Neural-network predictions for known or invented materials (not calculations):

[ML-r2SCAN with hybrid band edges] a-Si0.9Tm0.1N1.3/4H-SiC interface (remark: a learned potential made the glass; this method failed a lab check; 4f levels left out): electron barrier height = 1.2 eV
[ML-r2SCAN with hybrid band edges] a-Ti0.7Ga0.3O1.85/4H-SiC interface (remark: a learned potential made the glass; this method failed a lab check): electron barrier height = -0.2 eV
[ML-r2SCAN with hybrid band edges] a-Nd0.9Ta0.1O1.6/ML MoSe2 interface (remark: a learned potential made the glass; this method failed a lab check; 4f levels left out): electron barrier height = 3.1 eV
[ML-r2SCAN with hybrid band edges] a-Ga2Hf2N7/Si3Ge interface (remark: a learned potential made the glass; this method failed a lab check): electron barrier height = 0.4 eV
[ML-r2SCAN with hybrid band edges] a-Y0.5Si0.5O1.27N0.32/Ga2AsP interface (remark: a learned potential made the glass; this method failed a lab check): electron barrier height = 2.0 eV
[ML-r2SCAN with hybrid band edges] amorphous Ti0.7Sc0.3O1.85 on monolayer MoTe2 (remark: a learned potential made the glass; this method failed a lab check): electron barrier height = 0.3 eV
[ML-r2SCAN with hybrid band edges] a-La0.9Sr0.1O1.45/4H-SiC interface (remark: a learned potential made the glass; this method failed a lab check): electron barrier height = -0.1 eV
[ML-r2SCAN with hybrid band edges] a-Ba0.6Si0.4O1.02N0.25/GaN interface (remark: a learned potential made the glass; this method failed a lab check): electron barrier height = 1.5 eV